Estimates from a network trained on simulations for known or invented materials:

At the ML-r2SCAN meta-GGA level, the (11-1) Mo4Nb3Ta4 surface (space group C2/m) shows a γ_surf of 2.92 J/m2.
At the ML-HSE06 hybrid DFT level, iodine on the oxygen site (I_O) in K6Si2O7 (space group P2_1/c) (remark: further charges may be stable) shows a (0/1-) CTL above the VBM of 4.22 eV.
At the ML-HSE06 hybrid DFT level, oxygen on the antimony site (O_Sb) in chalcopyrite SnMgSb2 (remark: further charges may be stable) shows a (0/1-) CTL above the VBM of 0.37 eV.
According to ML-r²SCAN+rVV10, amorphous Si55Ca28Al17 oxide (remark: a learned potential made the glass) has a Young's modulus of 74 GPa.
At the ML-HSE06 + SOC level, a Hg0.125Cd0.875S0.6875Se0.25Te0.0625/In0.0625Al0.4375Ga0.5As0.25Sb0.75 heterostructure, (001) orientation, at the in-plane lattice constant of In0.6875Ga0.3125Sb (remark: this method failed a lab check) shows a conduction band offset of In0.0625Al0.4375Ga0.5As0.25Sb0.75 with respect to Hg0.125Cd0.875S0.6875Se0.25Te0.0625 of 0.67 eV.
At the ML-r2SCAN meta-GGA level, the a-SiO2/a-HfO2 heterostructure with a ternary oxide interlayer of 50 cation% Sr and 50 cation% Lu (remark: a learned potential made the glass; this method failed a lab check; the HfO2 is largely crystalline) shows a gate threshold voltage shift of -0.745 V.
At the ML model of a dielectric-dependent hybrid + SOC level, a β-Al1.25In0.25Ga0.5O3/β-(AlxGa1−x)2O3 (x = 0.25) heterostructure, (010) orientation, at the in-plane lattice constant of β-Al0.5Ga1.5O3 (remark: this method failed a lab check) shows a valence band offset of β-Al1.25In0.25Ga0.5O3 with respect to β-Al0.5Ga1.5O3 of -0.21 eV.
At the ML-r²SCAN+rVV10 with HSE06 band edges level, yttrium on the barium site (Y_Ba) in AgBaTeF (space group P4/nmm) (growth conditions most conducive to defect formation) (remark: further charges may be stable) shows a formation energy with the Fermi level at midgap of 1.56 eV.